Output of a DFT surrogate for materials that may not exist.

With ML-r2SCAN, we obtain for CePu₃F₁₀ (P1̄) (remark: without LO-TO splitting) a highest Γ-point phonon frequency of 428 cm-1.
Calculations on Ta2O5 (P212121) with ML-r2SCAN (remark: without LO-TO splitting) yield a highest Γ-point phonon frequency of 971 cm-1.